Crystal	Functional	Remark	CBO (second layer − the first layer) [eV]
interface of Zn0.8125Mg0.1875S0.0625Se0.9375 with In0.5Ga0.5As0.625P0.375 (substrate: GaAs(110))	ML-HSE06 + SOC	this method failed a lab check	-0.24